Surrogate-model predictions

Compound & Symmetry & System & Theory & Remark & Result \\
\hline
monoclinic HfO2 & #14 & (Li_i + Cu_i) complex & ML-HSE06 & shallow levels aren't counted & (2+/3+) charge transition level above the VBM 2.11 eV \\
4H-SiC & - & (Co_i + C_i) complex & ML-predicted HSE06 & - & pairing energy for C_i^× + Co_i^• ⇌ (C_i–Co_i)^• (> 0 is attractive) 1.54 eV \\